Compound	Symmetry	Case	Functional	Remark	Result
Sr5Ce2Ag8Pd16	P4mm	-	ML-DFT-r2SCAN	-	estimated band-gap energy 0.00 eV
metallic silver	P6_3/mmc	tantalum dissolved at low concentration	ML-DFT-r2SCAN	-	dissolution energy from the elemental solute 2.20 eV
Ge18H14O4	P-1	-	ML-r2SCAN+rVV10	-	valence-band hole effective mass 0.84 m0
Rh3La	Pmmn	-	ML-DFT-r2SCAN	-	G-modulus 42.1 GPa
ZnTe/In0.375Ga0.625As interface (substrate: ZnSe(001))	-	-	ML-HSE06+SOC	this method failed a lab check	electron barrier from the first layer into the second layer -1.05 eV
beryllium indium selenide (Be3In2Se6)	P3m1	-	ML-r2SCAN+rVV10	-	K0 54 GPa
La4Ti4Sb3AsS24	P222	Sb migration by the vacancy mechanism, charge: 2, path: the easiest	ML-r2SCAN+rVV10 on a learned potential's paths	-	activation energy for migration 1.16 eV
thallium iodate	R3m	-	ML-DFT-r2SCAN	-	static dielectric constant κ 20.8
GaAs0.3125Sb0.6875/InAs interface (substrate: InP(110))	-	-	ML-HSE06+SOC	this method failed a lab check	electron barrier from the first layer into the second layer -0.69 eV
amorphous Tm0.7La0.3O1.29N0.14 on GaN	-	-	ML-r2SCAN with hybrid band edges	a learned potential made the glass; this method failed a lab check; 4f levels left out	CBO (insulator relative to the semiconductor) 1.40 eV
TiC(100) contact to PtS2 monolayer	-	-	ML-r2SCAN+rVV10 with HSE06 band edges	this method failed a lab check	electron barrier height 0.72 eV
ω-hafnium metal	-	germanium dissolved at low concentration	ML-DFT-r2SCAN	-	dissolution energy from the elemental solute -0.61 eV